Estimated by a model fitted to DFT

Compound & Theory & Remark & Work of separation [J/m²] \\
\hline
orthorhombic Li2PdO2 (011) covered by orthorhombic Ta5B6 (010) & ML-predicted r2SCAN+rVV10 & this method failed a lab check: work of separation & 1.21 \\
delafossite PtCoO2 (0001) covered by tetragonal Hf2Ge (101) & ML-predicted r2SCAN+rVV10 & - & 6.01 \\
γ-Sr2GeSe4 (100) covered by cubic Cs2PbCl6 (110) & ML-predicted r2SCAN+rVV10 & - & 0.55 \\
perovskite YScO3 (100) covered by tetragonal K2HgO2 (001) & ML-predicted r2SCAN+rVV10 & - & 0.39 \\
Pb (111) on a MoO2 (100) substrate & ML-predicted r2SCAN+rVV10 & this method has passed no lab check, and failed one on pairs that react & 0.63 \\
Pm-3m KMgH3(110) on I-4 ZnIn2Se4(001) & ML-predicted r2SCAN+rVV10 & - & 0.82 \\
wurtz-stannite Cu2CdSiS4 (010) covered by tetragonal TmOI (001) & ML-predicted r2SCAN+rVV10 & - & 0.23 \\
tetragonal BaTe2 (112) covered by half-Heusler VFeSb (110) & ML-predicted r2SCAN+rVV10 & - & 1.9 \\
P4/mmm FePt(001) on I-42m Cu2HgGeS4(001) & ML-predicted r2SCAN+rVV10 & this method failed a lab check: work of separation & 2.86 \\
Fd-3m MgAl2O4(110) on P-43m Cu3NbS4(110) & ML-predicted r2SCAN+rVV10 & - & 1.25 \\
P6322 Ni3N(10-11) on P63/mmc Zr(0001) & ML-predicted r2SCAN+rVV10 & - & 4.75 \\
Pnma SrSnO3(010) on I41/a BaWO4(001) & ML-predicted r2SCAN+rVV10 & - & 1.34 \\
cubic SnTe (100) covered by orthorhombic NiSi (111) & ML-predicted r2SCAN+rVV10 & this method failed a lab check: work of separation & 1.68 \\
Fm-3m TbAs(100) on P6/mmm ThNi2(0001) & ML-predicted r2SCAN+rVV10 & - & 2.51 \\
hexagonal V2AlC (10-10) covered by trigonal Sc2C (0001) & ML-predicted r2SCAN+rVV10 & - & 2.22 \\
P3121 BaZnO2(01-12) on F-43m LiAlGe(110) & ML-predicted r2SCAN+rVV10 & - & 1.24 \\
tetragonal TaO2 (100) covered by fcc Pt (110) & ML-predicted r2SCAN+rVV10 & - & 2.65 \\
cubic GaP (110) covered by α-B6O (01-12) & ML-predicted r2SCAN+rVV10 & - & 1.9 \\
monoclinic MoO2 (100) covered by cubic ZrIr3 (111) & ML-predicted r2SCAN+rVV10 & - & 2.62 \\
Pnma TiSi(110) on P-3m1 La2O2S(01-11) & ML-predicted r2SCAN+rVV10 & this method failed a lab check: work of separation & 1.19 \\
tetragonal ScVO4 (101) covered by hexagonal La (0001) & ML-predicted r2SCAN+rVV10 & this method failed a lab check: work of separation & 2.07 \\
Ca (001) on a quartz-structured SiO2 (0001) substrate & ML-predicted r2SCAN+rVV10 & this method failed a lab check: a work of adhesion's change between two substrates & 0.3 \\
anti-Ruddlesden-Popper Ca4P2O (001) covered by cubic LuPd (110) & ML-predicted r2SCAN+rVV10 & this method failed a lab check: work of separation & 1.18 \\
α-GaGeTe (0001) covered by orthorhombic FeSe2 (010) & ML-predicted r2SCAN+rVV10 & - & 0.31 \\
δ-UO3 (110) covered by β-PbF2 (110) & ML-predicted r2SCAN+rVV10 & - & 0.99 \\
Pm-3m NbIr3(100) on Pm-3m ScRh3(111) & ML-predicted r2SCAN+rVV10 & - & 5.19 \\
trigonal Pr2O2S (01-11) covered by tetragonal TeO2 (110) & ML-predicted r2SCAN+rVV10 & - & 0.83 \\
rhombohedral RbDyO2 (0001) covered by trigonal BaZnO2 (10-10) & ML-predicted r2SCAN+rVV10 & - & 0.71 \\
hexagonal VB2 (10-11) covered by hexagonal TiB2 (0001) & ML-predicted r2SCAN+rVV10 & - & 5.22 \\
tetragonal MgF2 (110) covered by α-MoGe2 (100) & ML-predicted r2SCAN+rVV10 & this method failed a lab check: work of separation & 0.35 \\
B27-TiB (001) covered by β-W (110) & ML-predicted r2SCAN+rVV10 & - & 5.44 \\
stannite Ag2ZnSnS4 (001) covered by bcc K (100) & ML-predicted r2SCAN+rVV10 & this method failed a lab check: work of separation & 0.81 \\